Machine-learning estimates, not calculations

{"compound": "P63/mmc Ti3Al(10-10) on Pm-3m ScRh3(111)", "method": "surrogate r2SCAN+rVV10", "ideal work of separation (W_sep) [J m-2]": 5.09}
{"compound": "film of trigonal HfTe2 (0001) on cubic Mo3Ga (110)", "method": "surrogate r2SCAN+rVV10", "ideal work of separation (W_sep) [J m-2]": 1.86}
{"compound": "film of hexagonal Zr (10-11) on tetragonal AlInP2 (112) [zincblende (110)]", "method": "surrogate r2SCAN+rVV10", "remark": "this method failed a lab check: work of separation", "ideal work of separation (W_sep) [J m-2]": 2.74}
{"compound": "Au(111) on MgB-ended MgB2(10−14) (aluminium diboride structure)", "method": "surrogate r2SCAN+rVV10", "remark": "this method has passed no lab check, and failed one on pairs that react", "separation work [J m-2]": 2.4}
{"compound": "film of hexagonal Ti2GaC (0001) on body-centered tetragonal In (110)", "method": "surrogate r2SCAN+rVV10", "ideal work of separation (W_sep) [J m-2]": 3.02}
{"compound": "film of Chevrel-phase Mo3Te4 (11-20) on cubic HfRu (100)", "method": "surrogate r2SCAN+rVV10", "ideal work of separation (W_sep) [J m-2]": 2.3}
{"compound": "film of trigonal ZrTe2 (0001) on γ′-Cu3Al (100)", "method": "surrogate r2SCAN+rVV10", "ideal work of separation (W_sep) [J m-2]": 0.86}
{"compound": "P4/mmm MnIr(101) on Pm-3m TmTl(111)", "method": "surrogate r2SCAN+rVV10", "ideal work of separation (W_sep) [J m-2]": 2.94}
{"compound": "P4/nmm PbClF(001) on P63/mmc CaIn2P2(0001)", "method": "surrogate r2SCAN+rVV10", "ideal work of separation (W_sep) [J m-2]": 0.58}
{"compound": "P-6m2 TaN(10-10) on F-43m AlSb(111)B", "method": "surrogate r2SCAN+rVV10", "remark": "this method failed a lab check: work of separation", "ideal work of separation (W_sep) [J m-2]": 0.86}
{"compound": "film of bcc W (100) on fcc Cu (110)", "method": "surrogate r2SCAN+rVV10", "ideal work of separation (W_sep) [J m-2]": 4.35}
{"compound": "film of body-centered tetragonal In (001) on orthorhombic K2Se3 (010)", "method": "surrogate r2SCAN+rVV10", "remark": "this method failed a lab check: work of separation", "ideal work of separation (W_sep) [J m-2]": 1.23}